monoclinic Ti3Pd4Pt2 in C2/m, #12 by ML-r2SCAN => solar absorptance of an opaque sample 42.7 %
hexagonal Cr2Au in P6/mmm, #191 by ML-r2SCAN => solar absorptance of an opaque sample 46.3 %
Ag2PdCu3 in Fmmm by ML-r2SCAN => solar absorptance of an opaque sample 26.6 %
tetragonal Hf3Ti4As4 in I-4m2, #119 by ML-r2SCAN => solar absorptance of an opaque sample 45.0 %
orthorhombic Y3RuRh2 in Cmmm, #65 by ML-r2SCAN => solar absorptance of an opaque sample 40.7 %
tetragonal Ba2Au3Sn4Ga in P-4m2, #115 by ML-r2SCAN => solar absorptance of an opaque sample 40.3 %
orthorhombic Ti3SiO in Pnma, #62 by ML-r2SCAN => solar absorptance of an opaque sample 43.3 %
cubic Ti2TaNb in Fm-3m, #225 by ML-r2SCAN => solar absorptance of an opaque sample 36.8 %